Approximate values from a learned model for possibly hypothetical materials (not simulated directly).

We ran ML-r2SCAN+rVV10 on Be (0001) bonded to rutile-type ZnF2 (110) and found that its interfacial distance is 1.80 Å.